Approximate values from a learned model for possibly hypothetical materials (not simulated directly).

ML-r²SCAN predicts that YFeSnO4 in P63/m has an estimated band gap of 1.25 eV.
ML-r²SCAN gives Zr12GaBi3 in P4/mmm an estimated band gap of 0.00 eV.